Learned estimates of DFT results for possibly hypothetical materials

ML-r2SCAN gives FeLa4Pt2RuSi4 (P3m1, no. 156) a formation energy of -0.9 eV/atom.

ML-HSE06 with spin–orbit coupling predicts that the junction between InAs0.5P0.5 and In0.6875Ga0.3125As0.125Sb0.875 (substrate: InAs0.625Sb0.375(001)) (remark: this method failed a lab check) has a valence band offset (InAs0.5P0.5 relative to In0.6875Ga0.3125As0.125Sb0.875) of -0.6 eV.

ML-r2SCAN with HSE06 band edges gives C on O's site in Ga2O3 (C2/m) (in the growth that favours it most) (remark: further charges may be stable) a formation energy (EF = Eg/2) of 3.3 eV.

ML-r2SCAN, quasi-harmonic to first order gives AlC5Co2V5 (P2_1/c, no. 14) an average linear CTE at 300 K (r2SCAN) of 7 ×10⁻⁶ K⁻¹.

ML-r2SCAN with HSE06's shift gives amorphous Al61Si25La14 oxide (remark: a learned potential made the glass; this method failed a lab check) a predicted optical band gap (Tauc) of 6.5 eV.

ML-r2SCAN predicts that Cr4FePdS8 (F-43m, no. 216) has a formation energy of -0.9 eV/atom.

ML-DD-RSH-CAM gives a Cr(Ba) center in Ba2Ga6O11 (Pnnm, no. 58) (remark: further charges may be stable) a (+/0) defect level above the top of the valence band of 3.1 eV.

ML-PBEsol predicts that the (001) facet of Ac17O36SbSc6 (P1, no. 1) has a γ_surf of 0.9 J m-2.

ML-PBEsol gives AlSi (P-1, no. 2) a resistivity ρ at 300 K of 16 micro-ohm cm.

ML-r2SCAN+rVV10 gives the (105) facet of Ba2CuO6U (I4/mmm, no. 139) a VBM depth below vacuum of 5.0 eV.

ML-r2SCAN gives the (0001) facet of AlAs2Sc (R-3m, no. 166) a WF of 5.1 eV.

ML-r2SCAN predicts that K2S8SbScSiSn2 (P-1, no. 2) (remark: without LO-TO splitting) has a top zone-centre optical mode of 521 1/cm.

ML-r2SCAN+rVV10 with HSE06 band edges gives Fe on Mo's site in MoSe2 (P63/mmc) (remark: further charges may be stable) a (+/0) defect level above the top of the valence band of 0.3 eV.

ML-r2SCAN predicts that Be3Cu2Mn5Rh3Sb5 (I4mm, no. 107) has a modulus of elasticity in shear of 50 GPa.

ML-r2SCAN+rVV10 gives amorphous Hf48Al36Si16 oxide (remark: a learned potential made the glass) a material density of 6.4 g cm⁻³.

ML-r2SCAN with HSE06 band edges gives a film of Ti3Ga on AlN(000-1) (remark: this method failed a lab check) a Schottky barrier Φn of 0.6 eV.